Estimated by a model fitted to DFT

surrogate HSE06 gives Sc substituting for B directly beside the Ge-on-B substitution in bulk hexagonal BN an energy released by the reaction Ge_B(-1) + Sc_B(0) → Ge_B–Sc_B(-1) of 0.61 eV.
ML-predicted HSE06 gives an extra, interstitial Be atom next to a F_i interstitial in 4H-SiC a binding energy for Be_i(0) + F_i(-1) → Be_i–F_i(-1) of 0.61 eV.
ML-HSE06 predicts that the V_O-Zr_i pair in HfZrO4 (Pc) (an ordered alloy) has a binding energy at E_F = the host's own trapped hole's level of -0.56 eV.
estimated HSE06 predicts that Mg on Zn's site next to interstitial N in wurtzite ZnO has a binding energy with pair and constituents neutral of 0.24 eV.
ML-predicted HSE06 predicts that Zr on W's site next to interstitial N in bulk 2H-WSe2 has a fixed-charge binding energy for Zr_W(-2) + N_i(+1) → Zr_W–N_i(-1) of 1.38 eV.
ML-estimated HSE predicts that vanadium (V, which isn't a vacancy) on Si's site next to interstitial F in diamond cubic Si (Fd-3m) has a binding energy (positive if they attract) (Fermi level at the conduction band's bottom) of 0.7 eV.
ML-estimated HSE06 gives the Fe interstitial next to I occupying one O site in rutile SnO2 (P42/mnm) a binding energy (positive if they attract) (I_O(+1) + Fe_i(+3) → I_O–Fe_i(+4)) of -1.13 eV.
ML-predicted HSE06 gives the F_i-Fe_i complex in rutile GeO2 (P42/mnm) an energy released by the reaction F_i(-1) + Fe_i(+1) → F_i–Fe_i(0) of 0.87 eV.